Output of a DFT surrogate for materials that may not exist.

[ML-r2SCAN+rVV10] monoclinic Ba2CdIn2P4 (C2/m), temperature: 300 K: median MFP of heat-carrying phonons = 16.8 nm
[ML-r2SCAN] tetragonal Sc2HfZn (P4/mmm): interband contribution to ε2 at 1.25 eV = 26.6
[ML-r2SCAN+rVV10] monoclinic GaSb7Se8O4 (C2/m): estimated lowest direct energy gap with spin–orbit effects = 1.00 eV
[ML-r2SCAN+rVV10 with HSE06 band edges] Im-3m W(111) on C2/m MgV2O6(001) (remark: this method failed a lab check): φBp = 3.43 eV
[ML-r2SCAN] hexagonal Ca3PdAl3Ge2 (P-62m): stiffness coefficient c11 = 125 GPa
[ML-r2SCAN] trigonal Ba3OsS3 (P32): mh (∥ ab) = 6.5 mₑ
[ML-r2SCAN] BaLaMg7Bi7O20 (C222): optical index n = 2.19
[ML-r2SCAN] orthorhombic Sc8PIn2 (Immm): bulk/shear modulus ratio = 1.68